{"compound": "Be1 P4 Si2 Zn1", "space_group": "I-4", "system": "interstitial H atom", "method": "an ML model of the study of a defect (r2SCAN, against HSE06's band edges)", "remark": "further charges may be stable", "energy of formation of the defect with the Fermi energy at the gap centre, in the growth limit that favours it [eV]": 1.7}
{"compound": "O5 Sr1 Zr2", "space_group": "P21/c", "system": "Sr interstitial migration, ion charge: 2, path: the easiest", "method": "ML-r2SCAN on a learned potential's paths", "migration energy barrier [eV]": 1.4}
{"compound": "Pt", "space_group": "Fm-3m", "system": "dilute Sn solute", "method": "ML-r2SCAN", "heat of solution with respect to the pure elemental solute [eV]": -1.4}
{"compound": "Cu1 K1 Se3 Th1", "space_group": "Cmcm", "system": "(131) facet", "method": "ML-r2SCAN+rVV10", "surface energy [J m-2]": 0.6}
{"compound": "Lu1 S2", "space_group": "P21/c", "system": "(112) facet", "method": "ML-r2SCAN+rVV10", "ionization potential (IP) [eV]": 5.1}
{"compound": "melt-quenched amorphous Ge0.55Te0.45", "method": "ML-r2SCAN+rVV10", "remark": "a learned potential made the glass", "ΔE_form [eV/atom]": 0.1}
{"compound": "Be(0001)–C(111) (diamond structure) interface", "method": "ML-r2SCAN+rVV10 with HSE06 band edges", "Ec − EF at the interface [eV]": 4.3}
{"compound": "amorphous Mg42As41Y17 oxynitride with 17% N", "method": "an ML model of a learned potential", "volumetric mass density [g/cc]": 4.0}
{"compound": "melt-quenched amorphous P0.22Te0.32Se0.46", "method": "ML-r2SCAN+rVV10", "remark": "a learned potential made the glass", "Young's modulus (Y) [GPa]": 16}
{"compound": "β-Al0.5Ga1.5O3/β-AlIn0.5Ga0.5O3 on β-Al1.25Ga0.75O3(−201)", "method": "an ML model of a dielectric-dependent hybrid with spin–orbit coupling", "remark": "this method failed a lab check", "conduction band step from β-Al0.5Ga1.5O3 to β-AlIn0.5Ga0.5O3 [eV]": -0.2}
{"compound": "Mo(110)–SiC(11−20) (4H structure) interface", "method": "ML-r2SCAN+rVV10 with HSE06 band edges", "Ec − EF at the interface [eV]": 1.4}
{"compound": "Sc6ZnSe4S6", "space_group": "R-3m", "system": "Sc vacancy", "method": "ML-r2SCAN with HSE06 band edges", "remark": "further charges may be stable", "acceptor ionization energy (0/-1) [eV]": 0.5}
{"compound": "CsCl-type NdHg(110) deposited on tetragonal AlGaAs2(100) [zincblende (110)]", "method": "ML-r2SCAN+rVV10", "remark": "this method failed a lab check", "interfacial work of separation [J m-2]": 1.7}
{"compound": "C8H10N4Ga4", "space_group": "P21", "method": "ML-r2SCAN+rVV10", "effective hole mass [mₑ]": 4}
{"compound": "C14H13NO6", "space_group": "P-1", "system": "B-on-C substitution", "method": "ML-r2SCAN+rVV10 with HSE06 band edges", "remark": "further charges may be stable", "acceptor ionization energy (0/-1) [eV]": 2.0}
{"compound": "As4 K4 Sr2 Ti1", "space_group": "Cmc21", "method": "ML-HSE06", "estimated VBM–CBM gap [eV]": 1.7}
{"compound": "N2 Na8 Se1", "space_group": "I41md", "system": "N monovacancy", "method": "ML-HSE06", "remark": "further charges may be stable", "ε(+1/0) − Ev [eV]": 1.6}
{"compound": "IrGe on 3C-SiC(001)", "method": "ML-r2SCAN with HSE06 band edges", "remark": "this method failed a lab check", "Ec − EF at the interface [eV]": 0.7}
{"compound": "Gd2 Mo6 O21", "space_group": "P-1", "system": "for T = 300 K", "method": "ML-r2SCAN", "lattice thermal conductivity κl in the absence of isotopic disorder [W m⁻¹ K⁻¹]": 1.0}
{"compound": "Cl6 Ga1 Na3", "space_group": "Cmc21", "method": "ML-r2SCAN+rVV10", "conduction-band effective mass [mₑ]": 0.6}
{"compound": "Al1 Mg1 Zr1", "space_group": "P63/mmc", "method": "ML-r2SCAN", "enthalpy of formation [eV/atom]": -0.3}
{"compound": "Mn1 O6 V2", "space_group": "C2/c", "system": "neutral O monovacancy, oxygen-rich environment", "method": "ML-r2SCAN+U", "E_form [eV]": 3.8}
{"compound": "Mg5 O4 Te1", "space_group": "I-4m2", "method": "ML-r2SCAN+rVV10", "G-modulus [GPa]": 37}
{"compound": "TlH11C20Cl2O3", "space_group": "P1", "method": "ML-r2SCAN+rVV10", "remark": "without LO-TO splitting", "top zone-centre optical mode [cm^-1]": 3215}
{"compound": "Mn6 Ni20 Sb3", "space_group": "Fm-3m", "system": "(111) facet", "method": "ML-RPBE", "COOH adsorption energy using the revised PBE functional of Hammer, Hansen and Nørskov [eV]": -0.8}
{"compound": "melt-quenched amorphous Al0.48Ta0.36Te0.16O1.94", "method": "ML-r2SCAN", "remark": "a learned potential made the glass", "low-frequency dielectric constant": 13}
{"compound": "Ir1 K1 P2 Rh1", "space_group": "P3221", "method": "ML-r2SCAN", "estimated VBM–CBM gap [eV]": 0.0}
{"compound": "Mg6 Po1 S2 Se6 Zn3", "space_group": "Cmc21", "method": "ML-HSE06", "ε_inf": 5.0}
{"compound": "Ba2 Si1", "space_group": "Pnma", "system": "Ni-on-Ba substitution, optimal growth conditions for forming the defect", "method": "ML-r2SCAN with HSE06 band edges", "remark": "further charges may be stable", "defect formation energy with EF halfway between the VBM and CBM [eV]": 2.4}
{"compound": "monolayer SnO/MoSi2(110) interface", "method": "ML-r2SCAN+rVV10", "Wad (unrelaxed) [J m-2]": 1.3}
{"compound": "O in Al at 650 K", "method": "ML-r2SCAN", "grain boundary segregation free energy [eV]": -0.3}
{"compound": "Ge3 O11 Sr5", "space_group": "C2/m", "system": "neutral O monovacancy, oxygen-rich environment", "method": "ML-HSE06", "E_form [eV]": 3.2}